Machine-learning estimates, not calculations

| compound | functional | remark | result |
|---|---|---|---|
| Fm-3m Pd(100) on F-43m ZnSe(100) | ML-predicted r2SCAN+rVV10 | this method failed a lab check: work of separation | ideal work of separation (W_sep) 2.2 J m⁻² |
| Bi(0001) bonded to GeO2(101) (rutile type) | ML-predicted r2SCAN+rVV10 | this method failed a lab check: a work of adhesion's change between two substrates | separation work 0.5 J m⁻² |
| tetragonal Na2HgO2(001) with a cubic MgAg(111) overlayer | ML-predicted r2SCAN+rVV10 | this method failed a lab check: work of separation | ideal work of separation (W_sep) 1 J m⁻² |
| C2/m TiO(201) on I41/amd Mg2NF(001) | ML-predicted r2SCAN+rVV10 | this method failed a lab check: work of separation | ideal work of separation (W_sep) 1.6 J m⁻² |